Surrogate-model predictions for possibly hypothetical materials:

crystal; space group; system; theory; result
Cu2Al2Te3Se; C2, no. 5; -; ML-r²SCAN and r²SCAN+rVV10; frequency of the highest polar LO mode 353 1/cm
PrY2AmSc2S9; P63/mmc; at 300 K; ML-r2SCAN; κ_lat (c axis) 2.01 W/(m K)